ordered Mg0.5Zn0.5S (P3m1); ML-r²SCANh (remark: without LO-TO splitting); highest Γ-point phonon frequency: 365 cm-1
Ag(001) in contact with VC(001); ML-r²SCAN+rVV10 (remark: this method failed a lab check); work of separation: 1.61 J/m^2
AcAsTe3 (P-3m1); ML-r²SCAN+rVV10; K0: 31.4 GPa
Hf (P63/mmc), dilute Cu solute; ML-r2SCAN meta-GGA; ΔH_sol (elemental solute reference): 0.66 eV
Fe(OH)3·H2O (R3); ML-r²SCAN+U; shear modulus G: 30.2 GPa
Zn3Fe3MoO9 (P1); ML-r²SCAN+U (remark: without LO-TO splitting); highest Γ-point phonon frequency: 685 cm-1
β-AlGaO3/β-(AlxIn1−x)2O3 (x = 0.75) interface (substrate: β-Al1.25Ga0.75O3(010)); an ML model of a dielectric-dependent hybrid+SOC (remark: this method failed a lab check); valence band lineup (β-AlGaO3 measured from β-Al1.5In0.5O3): 0.20 eV
Ba6HoInSn4Pd8 (P3m1); ML-r2SCAN meta-GGA; unscreened plasma frequency: 3.13 eV
SbRu3 on amorphous SiO2; ML-r2SCAN meta-GGA (remark: a learned potential made the glass; this method failed a lab check); effective work function of the metal on the dielectric: 4.46 eV
V2O5 (Cc), substitutional Mo on the vanadium site, under the most favorable growth conditions for the defect; ML-r²SCAN with HSE06 band edges (remark: further charges may be stable); energy of defect formation with the Fermi level at the gap centre: -1.05 eV
FrCuNiS2 (I-4m2); ML-r2SCAN meta-GGA; E_f: -0.71 eV/atom
Hf9Te4Se (P6_3/mmc), (21-30) slab; ML-r2SCAN meta-GGA; work function: 3.68 eV
Zn0.75Mg0.25Te/In0.875Ga0.125As on InP(001); ML-HSE06+SOC (remark: this method failed a lab check); conduction band lineup (In0.875Ga0.125As measured from Zn0.75Mg0.25Te): -1.52 eV
β-(AlxGa1−x)2O3 (x = 0.375)/β-(AlxGa1−x)2O3 (x = 0.625) interface (substrate: β-Al0.25Ga1.75O3(010)); an ML model of a dielectric-dependent hybrid+SOC (remark: this method failed a lab check); valence band lineup (β-Al0.75Ga1.25O3 measured from β-Al1.25Ga0.75O3): 0.09 eV
amorphous Ti–Ba–Si–O (16.2 at.% Ti, 15.8 at.% Ba, 6.6 at.% Si and 61.4 at.% O); ML-r²SCAN+rVV10 (remark: a learned potential made the glass); Young's modulus: 61 GPa
CsCl2 (I4/mmm); ML-r²SCAN+rVV10 (remark: without LO-TO splitting); highest Γ-point phonon frequency: 293 cm-1
Ir (Fm-3m), dilute Sc impurity; ML-r2SCAN meta-GGA; ΔH_sol (elemental solute reference): -2.41 eV
Li4Bi2O5 (P-1); ML-r2SCAN meta-GGA; effective mass of a hole (m*h): 2.52 m_0
Pm-3m LaAlO3(110) deposited on I-4 Cu2ZnSnS4(100); ML-r²SCAN+rVV10 with HSE06 band edges; valence band lineup (LaAlO3 measured from Cu2ZnSnS4): -2.26 eV
amorphous Al–La–Si–Ti–O (21.5 at.% Al, 8.4 at.% La, 4.6 at.% Si, 3.8 at.% Ti and 61.7 at.% O); an ML model of a learned potential; mass density: 3.84 g/cm3
amorphous La–Y–Al–O (20.4 at.% La, 10.4 at.% Y, 9.2 at.% Al and 60 at.% O); ML-r²SCAN+rVV10 (remark: a learned potential made the glass); mass density: 5.42 g/cm3
AgNbS2 (P-6m2); ML-rev-vdW-DF2; estimated band gap: 0.00 eV
Ba2Ta2O7 (Cmcm); ML-GW (G0W0@HSE06); estimated band gap: 5.34 eV
V7Mn3Si20 (Pmmm), (110) slab; ML-r2SCAN meta-GGA; work function: 4.43 eV
InGeSe (R-3m); ML-HSE06 with spin-orbit coupling where it matters, over all directions; CBM effective mass: 0.080 m_0
K2CeCu2S4 (C2/m); ML-r2SCAN meta-GGA; ε∞ (r2SCAN): 6.80
Rb2Pt3TiI6Cl6 (P-1); ML-HSE06 hybrid DFT; estimated band gap: 1.82 eV
YGe2 (R-3m); ML-r2SCAN meta-GGA; E_f: -0.61 eV/atom
Lu3Co2Pd7 (Cmmm); ML-r2SCAN meta-GGA; K0: 141 GPa
Y2SO2 (Fm-3m); ML-r²SCAN and r²SCAN+rVV10; static εr: 13.5
Y3Cd2In2Co2 (I4mm); ML-r2SCAN meta-GGA; unscreened plasma frequency: 2.55 eV
KNb0.5Sb0.5O3/YLuO3 on CaSnO3(001); an ML model of a dielectric-dependent hybrid+SOC (remark: this method failed a lab check); valence band lineup (KNb0.5Sb0.5O3 measured from YLuO3): -0.86 eV